At the ML-r2SCAN level, a (21-30)-oriented CoGeIr3Re3 surface [P-6m2] shows a work function of 4.8 eV. At the ML-PBEsol level, a (10-13)-oriented Al3O5Zn surface [P63mc] shows a work function of 4.0 eV. According to ML-r²SCAN+rVV10, the (10-1) surface of La2FeCuAsI3 [P21/m] has a work function of 4.0 eV. According to ML-PBEsol, a (101)-oriented PbPtTi surface [Pnma] has a work function of 4.1 eV. According to ML-r2SCAN, the (112) surface of Ba2BiCuO6 [I4/mmm] has a work function of 5.6 eV. According to ML-r2SCAN, the (103) surface of Al2Li [I4/mmm] has a work function of 3.9 eV. According to ML-r²SCAN+rVV10, the (101) surface of InSn2Te4 [I-42d] has a work function of 4.8 eV. At the ML-r2SCAN level, a (510)-oriented CoY4Zn surface [C2/c] shows a work function of 3.2 eV.